{"compound": "TbB2", "space_group": "P6/mmm", "method": "ML-r2SCAN", "visible light transmittance of a 10 nm film [%]": 44}
{"compound": "Ni2Fe4Zn2TaAc", "space_group": "C2", "method": "ML-r2SCAN", "visible light transmittance of a 10 nm film [%]": 21}
{"compound": "Ru2GaPt", "space_group": "P3", "method": "ML-r2SCAN", "visible light transmittance of a 10 nm film [%]": 11}
{"compound": "Ca3SiAl3Sn2", "space_group": "R-3m", "method": "ML-r2SCAN", "visible light transmittance of a 10 nm film [%]": 19}
{"compound": "In3Pd2Sc3", "space_group": "P-62m", "method": "ML-r2SCAN", "visible light transmittance of a 10 nm film [%]": 29}
{"compound": "TaZnCu6", "space_group": "P-6m2", "method": "ML-r2SCAN", "visible light transmittance of a 10 nm film [%]": 20}
{"compound": "Ba3Hf6Fe3Ge2Pt3Rh3", "space_group": "P4/nmm", "method": "ML-r2SCAN", "visible light transmittance of a 10 nm film [%]": 29}
{"compound": "Y3Co7Al2", "space_group": "R-3m", "method": "ML-r2SCAN", "visible light transmittance of a 10 nm film [%]": 23}
{"compound": "Ru2YGe2", "space_group": "R32", "method": "ML-r2SCAN", "visible light transmittance of a 10 nm film [%]": 28}
{"compound": "Zn5MgCa2", "space_group": "Cmcm", "method": "ML-r2SCAN", "visible light transmittance of a 10 nm film [%]": 33}
{"compound": "Co3MgSc2", "space_group": "P4/mmm", "method": "ML-r2SCAN", "visible light transmittance of a 10 nm film [%]": 25}
{"compound": "TaTi2B2", "space_group": "P4/mbm", "method": "ML-r2SCAN", "visible light transmittance of a 10 nm film [%]": 25}